# Values estimated by a neural network

AgTiO2 (#31), (100) facet / ML-RPBE / ΔE_ads(OH) at the RPBE level -0.86 eV
Rh2SiGa (#12), (001) facet / ML-r²SCAN / oxygen adsorption energy calculated with the r²SCAN functional 0.39 eV
PtAl (#221), (110) facet / an ML model of the study of adsorption in HSE06 (starting from r2SCAN's structures) / CO adsorption energy (HSE06) -0.78 eV
Hf5CN4 (#139), (001) facet / ML-r²SCAN / adsorption energy of CO calculated with the r²SCAN functional -1.13 eV
BaC2 (#64), (010) facet / ML-RPBE / ΔE_ads(HCOO) at the RPBE level -1.24 eV
Rb2BeAuO4 (#38), (010) facet / an ML model of the study of adsorption in HSE06+D4 (starting from r2SCAN's structures) / CO adsorption energy (HSE06+D4) -0.65 eV
Ti2W5Fe6 (#166), (01-15) facet / ML-RPBE / RPBE adsorption energy of N -2.08 eV
Zr4Al3C6 (#194), (10-11) facet / ML-r²SCAN / hydrogen adsorption energy calculated with the r²SCAN functional -1.19 eV
Al2B5 (#164), (0001) facet / ML-RPBE / RPBE adsorption energy of H -0.28 eV
Ti3WRu2 (#164), (01-12) facet / ML-RPBE / RPBE adsorption energy of C 0.73 eV
Ga9Sb8N (#1), (01-1) facet / an ML model of the study of adsorption in HSE06 (starting from r2SCAN's structures) / E_ads(H) from HSE06 -0.30 eV
Ca2HfO4 (#55), (010) facet / ML-RPBE / ΔE_ads(OH) at the RPBE level 1.05 eV
Mg2GeSiN4 (#121), (110) facet / an ML model of the study of adsorption in HSE06 (starting from r2SCAN+rVV10's structures) / E_ads(O) from HSE06 1.38 eV
Ru3Al2Ge4 (#63), (023) facet / ML-r²SCAN / oxygen adsorption energy calculated with the r²SCAN functional -0.78 eV
La5ZnSi2 (#140), (001) facet / ML-r²SCAN / fluorine adsorption energy calculated with the r²SCAN functional -3.12 eV
Y4ZnIn (P4/mmm), (112) surface / ML-RPBE / ΔE_ads(CO) at the RPBE level -2.28 eV
Ba4Zn3AgAu44 (#12), (010) facet / an ML model of the study of adsorption in HSE06 (starting from r2SCAN's structures) / E_ads(H) from HSE06 -0.21 eV
Ca3Au3Al2 (#63), (010) facet / an ML model of the study of adsorption in HSE06+D4 (starting from r2SCAN's structures) / COOH adsorption energy (HSE06+D4) -1.95 eV
AlSbO4 (#2), (01-1) facet / ML-r²SCAN / adsorption energy of NH3 calculated with the r²SCAN functional -1.94 eV
Y2Ru2O7 (#227), (110) facet / an ML model of the study of adsorption in HSE06 (starting from r2SCAN's structures) / E_ads(F) from HSE06 -0.71 eV
Ho10BiSbS8 (#11), (111) facet / ML-RPBE / RPBE adsorption energy of N -0.07 eV
LaRh2Zn4 (#139), (110) facet / an ML model of the study of adsorption in HSE06 (starting from r2SCAN's structures) / E_ads(H) from HSE06 -0.53 eV
CeRbSb2 (#129), (001) facet / ML-RPBE / ΔE_ads(OH) at the RPBE level -0.43 eV
SrCu2As2 (#139), (001) facet / ML-RPBE / RPBE adsorption energy of H 0.27 eV
Ge4Ru3O14 (#65), (131) facet / ML-RPBE / RPBE adsorption energy of O 2.25 eV
Ga3Al8IrO18 (#11), (100) facet / ML-r²SCAN / adsorption energy of OH calculated with the r²SCAN functional 0.00 eV
NaCu3Rh6 (#31), (001) facet / ML-RPBE / RPBE adsorption energy of H -0.29 eV
Ba2Lu2O5 (#46), (010) facet / an ML model of the study of adsorption in HSE06 (starting from r2SCAN's structures) / E_ads(H) from HSE06 -0.28 eV
C13H15O4P (#4), (101) facet / an ML model of the study of adsorption in HSE06 (starting from r2SCAN's structures) / CO adsorption energy (HSE06) -0.13 eV
IrOs2O6 (#136), (101) facet / ML-r²SCAN / adsorption energy of H2O calculated with the r²SCAN functional -1.35 eV
Mo3S4 (#148), (10-11) facet / an ML model of the study of adsorption in HSE06 (starting from r2SCAN's structures) / E_ads(S) from HSE06 0.16 eV
Zr3Ge (#86), (110) facet / an ML model of the study of adsorption in HSE06+D4 (starting from r2SCAN's structures) / C* adsorption energy ΔE_ads (hybrid DFT, HSE06+D4) 1.04 eV